Surrogate-model predictions

[ML-HSE06] rutile SnO2 (space group P42/mnm), B_Sn-V_Sn pair (remark: shallow levels aren't counted): energy of the -2/-4 transition above the valence band top = 2.62 eV
[ML-predicted HSE06] HfO2 (space group Pca21), nearest-neighbor pair of Sn on the Hf site and Mn replacing a Hf atom (remark: shallow levels aren't counted): ε(-1/-2) referenced to the valence band edge = 3.11 eV
[estimated HSE06] wurtzite GaN, Si substituting for N paired with a missing N atom (remark: shallow levels aren't counted): (+1/0) level measured from the valence band maximum = 1.16 eV
[ML-HSE06] zircon, ZrSiO4, Sc_Si-V_Zr pair (remark: shallow levels aren't counted): position of the -2/-3 level above the VBM = 2.05 eV
[ML-predicted HSE06] quartz-type GeO2, complex of N replacing an O atom and a Cr_i interstitial (remark: shallow levels aren't counted): 0/-1 level, VBM-referenced = 5.11 eV
[estimated HSE06] α-Al2O3, complex of the Be interstitial and an extra Mn atom between lattice sites at nearest-neighbour separation (remark: shallow levels aren't counted): E(+1/0) − E_VBM = 6.16 eV
[estimated HSE06] bixbyite In2O3, first-neighbour pair formed by Ca at a site normally held by In and the In monovacancy (remark: shallow levels aren't counted): -1/-4 level, VBM-referenced = 2.59 eV
[ML-estimated HSE06] 2H-MoS2 (space group P63/mmc), In_Mo-W_Mo complex (remark: shallow levels aren't counted): -1/-2 level, VBM-referenced = 0.46 eV